Surrogate-model predictions

We ran estimated r2SCAN+rVV10 on a tetragonal NiF$_2$(110)/half-Heusler YNiSb(110) junction and found that its W$_{sep}$ is 1.55 J m⁻². We ran estimated r2SCAN+rVV10 on an orthorhombic AuSn$_4$(001)/cubic AlSb(110) junction (remark: this method failed a lab check: work of separation) and found that its W$_{sep}$ is 0.74 J m⁻². When a rhombohedral Pd$_{20}$Te$_7$(11$\bar{2}$0)/TaN(10$\bar{1}$0) [P$\bar{6}$2m] junction is calculated with estimated r2SCAN+rVV10, the W$_{sep}$ is 3.2 J m⁻². We ran estimated r2SCAN+rVV10 on an orthorhombic CaH$_2$(001)/orthorhombic MoO$_3$(100) junction and found that its W$_{sep}$ is 0.74 J m⁻². When a tetragonal CoGa$_3$(111)/NaTl-type LiGa(111) junction is calculated with estimated r2SCAN+rVV10, the W$_{sep}$ is 1.53 J m⁻². We ran estimated r2SCAN+rVV10 on a trigonal BaMg$_2$Sb$_2$(10$\bar{1}$1)/orthorhombic SrCaSi(100) junction and found that its W$_{sep}$ is 0.97 J m⁻². When the Pb(001)/ZnGa$_2$O$_4$(001) interface is calculated with estimated r2SCAN+rVV10 (remark: this method failed a lab check: a work of adhesion's change between two substrates), the W$_{sep}$ is 0.73 J m⁻². We ran estimated r2SCAN+rVV10 on a B2 TbMg(100)/tetragonal BiOF(001) junction (remark: this method failed a lab check: work of separation) and found that its W$_{sep}$ is 2.78 J m⁻².